Properties predicted by machine learning for real and hypothetical materials

[ML-r2SCAN meta-GGA] YCa4Al (C2/m): interband ε2 at 5 eV = 3.07